Approximate values: calculated results with some random noise added.

For the BaMg2P2(0001)/HfS2(0001) interface, approximate r2SCAN+rVV10 gives the interface separation energy as about 0.49 J/m².
We consider the TlBr(100)/Cu3TaS4(100) interface, for which the approximate r2SCAN+rVV10 with HSE06 band edges valence band discontinuity ΔEv (positive if higher in TlBr) is 0.5 eV.
The approximate r2SCAN meta-GGA data give the upper bound to the energy barrier for 2D migration in the (2 0 -1) plane for manganese interstitial migration in θ-Al2O3 (q = 0, unpaired electrons: 3) as 1.9 eV.
For Sn on Hf's site next to a vacancy of Hf in monoclinic HfO2 (P21/c) (remark: the host may rearrange around Sn_Hf–v_Hf(-1); the host may rearrange around Sn_Hf–v_Hf(-2); Sn_Hf–v_Hf can rearrange into a lower defect), the approximate PBE0 (-1/-2) charge transition level above the VBM is 3.12 eV.
Density functional theory with approximate r2SCAN meta-GGA puts the complex binding energy ((W_Hf–O_i)^0 formed from W_Hf^+2 + O_i^-2, energy cost of separating the pair) for the oxygen–tungsten complex (O_i–W_Hf) in HfZrO4 (Pc, ordered arrangement of the alloy atoms) at 1.16 eV.
The approximate r2SCAN meta-GGA prediction for the ΔE_seg (bulk Si → interface) of Na in an interfacial interstitial site of the Ge-on-Si(001) heterostructure (0.84×10¹⁴ cm⁻²) is about -0.31 eV.
Question: For an aluminum-for-hafnium substitution (Al_Hf) in HfZrO4 (Pc, ordered arrangement of the alloy atoms), what is the (0/-1) charge transition level below the CBM in approximate HSE06 hybrid DFT? Answer: about 4.8 eV.
Using approximate r2SCAN meta-GGA, we find that the ΔE_seg (deepest site) for the Ti host with Pb solute at T = 600 K is about -0.4 eV.
The short answer is that the approximate HSE06 hybrid DFT (0/-1) charge transition level below the CBM for the carbon–carbon complex (C_N–C_N) in c-BN is about 4.46 eV.
In the case of Sb2Te2Se/SnS2 bilayer, the conduction band discontinuity ΔEc (positive if higher in Sb2Te2Se) from approximate r2SCAN+rVV10 with HSE06 band edges is about -0.05 eV.
Within the approximate r2SCAN meta-GGA approximation, the solute-vacancy binding energy (positive when binding is favorable) for diffusion of the Ti_Ag-V_Ag complex in fcc Ag takes the value -0.05 eV.
Based on approximate r2SCAN meta-GGA, the complex binding energy ((Ca_Al–Ge_Al)^-4 formed from Ca_Al^-1 + Ge_Al^-3, energy cost of separating the pair) for the germanium–calcium complex (Ge_Al–Ca_Al) in α-Al2O3 (remark: some electrons of Ca_Al–Ge_Al(-4) may be the host's own; some electrons of Ge_Al(-3) may be the host's own) is estimated at -1.21 eV.
The approximate r2SCAN (VASP, relaxed) prediction for the segregation energy E_seg from the bulk of Ga for Si in plane 5 (site 3, with 4 Si as neighbours) at a contact of amorphous Ti0.50Si0.50 on Si, wide sample 3 is -0.8 eV.
